Estimated by a model fitted to DFT

Q: What does ML-estimated r²SCAN+rVV10 give for the ZrS(001)/Y₂C₃(100) interface?
A: The work of separation per unit area is 1.49 J/m2.

Task: estimate the ML-estimated r²SCAN+rVV10 result for the Y₂BiO₂(001)/RbN₃(001) interface (remark: this method failed a lab check: work of separation).
Answer: work of separation per unit area 0.85 J/m2

Task: estimate the ML-estimated r²SCAN+rVV10 result for the TmIn₃(100)/Cu(100) interface.
Answer: work of separation per unit area 2.55 J/m2

Task: estimate the ML-estimated r²SCAN+rVV10 result for the Nb₃Si(100)/Cs(110) interface.
Answer: work of separation per unit area 0.79 J/m2

Task: estimate the ML-estimated r²SCAN+rVV10 result for P-421m BaS3(001) on P63mc CdS(11-20).
Answer: work of separation per unit area 0.54 J/m2

Task: estimate the ML-estimated r²SCAN+rVV10 result for the Lu₂WO₆(001)/ZnTe(110) interface.
Answer: work of separation per unit area 0.64 J/m2

Task: estimate the ML-estimated r²SCAN+rVV10 result for the Ti(0001)/HgIn(011̄2) interface.
Answer: work of separation per unit area 2.85 J/m2

Task: estimate the ML-estimated r²SCAN+rVV10 result for the Zr₅Te₄(100)/LiBr(110) interface (remark: this method failed a lab check: work of separation).
Answer: work of separation per unit area 0.6 J/m2

Task: estimate the ML-estimated r²SCAN+rVV10 result for the SrTe(100)/BiOF(001) interface.
Answer: work of separation per unit area 0.56 J/m2

Q: What does ML-estimated r²SCAN+rVV10 give for the Cd(101̄0)/CrN(100) interface (remark: this method failed a lab check: work of separation)?
A: The work of separation per unit area is 0.99 J/m2.

Task: estimate the ML-estimated r²SCAN+rVV10 result for C2/m BiSe2(100) on Pnma SrZrO3(010).
Answer: work of separation per unit area 0.78 J/m2

Task: estimate the ML-estimated r²SCAN+rVV10 result for the YCu₅(0001)/ThP(100) interface.
Answer: work of separation per unit area 2.17 J/m2

Q: What does ML-estimated r²SCAN+rVV10 give for the TiAl(101)–CoSi₂(110) interface (remark: this method has passed no lab check, and failed one on pairs that react)?
A: The interface separation energy is 3.57 J/m2.

Q: What does ML-estimated r²SCAN+rVV10 give for the YRh₂(111)/ScRh₃(100) interface?
A: The work of separation per unit area is 4.15 J/m2.

Q: What does ML-estimated r²SCAN+rVV10 give for the ThP(100)/CuSe₂(101) interface?
A: The work of separation per unit area is 1.84 J/m2.

Task: estimate the ML-estimated r²SCAN+rVV10 result for the YCu₅(101̄0)/MgI₂(0001) interface (remark: this method failed a lab check: work of separation).
Answer: work of separation per unit area 0.31 J/m2

Q: What does ML-estimated r²SCAN+rVV10 give for Fm-3m Al(111) on Fm-3m LiF(100) (remark: this method failed a lab check: work of separation)?
A: The work of separation per unit area is 0.25 J/m2.

Q: What does ML-estimated r²SCAN+rVV10 give for the Ti₈C₅(0001)/KCl(100) interface (remark: this method failed a lab check: work of separation)?
A: The work of separation per unit area is 0.48 J/m2.

Q: What does ML-estimated r²SCAN+rVV10 give for the HoAs(100)/ZnGa₂O₄(110) interface (remark: this method failed a lab check: work of separation)?
A: The work of separation per unit area is 1.46 J/m2.

Task: estimate the ML-estimated r²SCAN+rVV10 result for the Pd₃S(001)/Se(101̄0) interface (remark: this method failed a lab check: work of separation).
Answer: work of separation per unit area 1.53 J/m2

Q: What does ML-estimated r²SCAN+rVV10 give for the Zr₃O(0001)/Li(100) interface?
A: The work of separation per unit area is 1.73 J/m2.

Task: estimate the ML-estimated r²SCAN+rVV10 result for the MoB₂(101̄4)/Nb₃Si₂(100) interface.
Answer: work of separation per unit area 3.72 J/m2

Q: What does ML-estimated r²SCAN+rVV10 give for the Pb(111)–W-terminated W₂B(001) interface (remark: this method has passed no lab check, and failed one on pairs that react)?
A: The interface separation energy is 2.57 J/m2.

Q: What does ML-estimated r²SCAN+rVV10 give for the NbGa₃(001)/Y₂C(0001) interface?
A: The work of separation per unit area is 2.79 J/m2.